Estimated by a model fitted to DFT

Within surrogate HSE06, interstitial Co next to interstitial Fe in HfO2 (Pca21) is found to have a binding energy of the complex for neutral pair from neutral constituents (positive = bound) of 0.38 eV.